Learned estimates of DFT results for possibly hypothetical materials (not simulated directly):

ML-r2SCAN+U+rVV10 run on LiUInIrBr11 (I4/m) finished: energy of formation = -1.06 eV/atom
ML-DFT (r2SCAN) run on monoclinic La4AuO7 (#12) finished: energy of formation = -3.13 eV/atom
ML-DFT (r2SCAN) run on orthorhombic K3Ta2NbMo6Se18 (#24) finished: energy of formation = -0.92 eV/atom
ML-r2SCAN+U+rVV10 run on monoclinic AuCoF6 (#12) finished: energy of formation = -1.57 eV/atom
ML-DFT (r2SCAN) run on monoclinic BaCa3H2Au4 (#12) finished: energy of formation = -0.70 eV/atom
ML-DFT (r2SCAN) run on rhombohedral Zr2VFe3 (#166) finished: energy of formation = -0.12 eV/atom
ML-DFT (r2SCAN) run on orthorhombic Lu2FeCo2 (#71) finished: energy of formation = -0.15 eV/atom
ML-r2SCAN+U run on monoclinic La2NiPdO6 (#14) finished: energy of formation = -2.42 eV/atom
ML-DFT (r2SCAN) run on SmPdAl (Pnma) finished: energy of formation = -0.88 eV/atom
ML-DFT (r2SCAN) run on monoclinic Ba3La3Mg20Ga3 (#6) finished: energy of formation = -0.17 eV/atom
ML-r2SCAN+D4 run on monoclinic Sc3RhO6 (#15) finished: energy of formation = -3.11 eV/atom
ML-hybrid DFT (HSE06) run on orthorhombic SrBe5Si3As2N6 (#60) finished: energy of formation = -1.00 eV/atom
ML-r2SCAN+U run on monoclinic Ti2NbO6 (#12) finished: energy of formation = -3.16 eV/atom
ML-SCAN run on orthorhombic SrTa2Nb6O12 (#70) finished: energy of formation = -2.64 eV/atom
ML-DFT (r2SCAN) run on cubic HfAuZn2 (#216) finished: energy of formation = -0.29 eV/atom
ML-DFT (r2SCAN) run on trigonal Ba7CaZn4In12 (#164) finished: energy of formation = -0.48 eV/atom